amorphous Zr38Hf29Na19Se14 oxynitride with 13% N by ML-r2SCAN+rVV10 (remark: a learned potential made the glass) -> formation energy -3.0 eV/atom